Estimates, from a fitted model

For each compound: ML-estimated lattice constant a [nm]; ML-estimated bulk modulus B [GPa]; ML-estimated total thermal conductivity [W/mK]; ML-estimated melting point [K]; ML-estimated average atomic volume [Å³]
Ag2SnTe3 [F-43m] = 0.655 37.0 0.59 824 32.3
Cs2RhF6 [P-3m1] = 0.702 17.9 1.18 804 19.08
TbNi3Bi2 [P-3m1] = 0.5054 101 12.5 1334 18.39
Sr-Zn-Ni compound SrZnNi<sub>2</sub> [P6<sub>3</sub>/mmc] = 0.4475 59 30.3 1097 19.47
P<sub>12</sub>S [R-3m] = 0.863 22.2 4.71 756 21.3
NdTe<sub>2</sub>Tl [R-3m] = 0.4511 30.9 0.99 1426 35.2
Te<sub>2</sub>Ge<sub>2</sub>Nd [I4/mmm] = 0.4825 52 8.6 1325 26.6
SrFAg0.18Bi1.82S3 [P4/nmm] = 0.4248 52 0.73 1171 23.0